Estimates for ideal, clean interfaces

We ran surrogate r2SCAN+rVV10 on CuZn(110) on NaF(110) (rock salt structure) (remark: this method failed a lab check: a work of adhesion's change between two substrates) and found that its work of separation is 0.6 J/m².
When LaSe(100) grown on TiAlN₂(001) [rock salt (100)] is calculated with surrogate r2SCAN+rVV10, the work of separation is 1 J/m².
When Ta₂C(011̄1) grown on Be(0001) is calculated with surrogate r2SCAN+rVV10, the work of separation is 3.4 J/m².
We ran surrogate r2SCAN+rVV10 on NiB(110) grown on Ta₂AlC(0001) and found that its work of separation is 5.1 J/m².